Source of all values: a machine-learned model estimating the named method's output, not calculations or measurements. Some random noise has been added.

If estimated HSE06 is used for a complex of Ca at a site normally held by Ge and an extra Pt atom between lattice sites at nearest-neighbour separation in germanium (remark: all defects neutral), the resulting binding energy is 1.9 eV.
For reference, the estimated r2SCAN segregation energy (final minus initial energy as the dopant leaves the semiconductor interior for the best interface site) for Ti at an interstitial site at the buried interface of Mo3Ga-covered Si(110) (remark: an idealized interface) is -2.1 eV.
The interfacial work of separation (both surfaces relaxed, impurity retained by the one that binds it more strongly) for the Au(001)-on-OsO2(110) (rutile structure) interface carrying S at an areal density of 3.7 nm^-2 (remark: this method has passed no lab check, and failed one on pairs that react), according to estimated r2SCAN+rVV10, is 1.05 J/m².
Estimated pair binding energy (energy of the isolated neutral defects minus that of the neutral pair) for a pair of adjacent defects in Ge (Fd-3m) comprising substitutional Ga and the Zn-on-Ge substitution (estimated HSE06): 0.0 eV.
Using estimated HSE06, we find that the binding energy (cost of moving the two defects far apart, all species neutral) for a single C atom replacing Ge next to one Ta atom in an interstitial position in SiGe, ordered as zinc blende (the real alloy is random) is 0.4 eV.
If you need the pair binding energy (energy of the isolated neutral defects minus that of the neutral pair) for bulk 2H-WSe2 containing the Li_i defect and Sc substituting for W as nearest neighbours, estimated HSE06 gives 1.7 eV.
Within estimated HSE06, the pair binding energy for interstitial vanadium and S at a site normally held by O side by side in bixbyite In2O3 (remark: all defects neutral) comes to -0.20 eV.
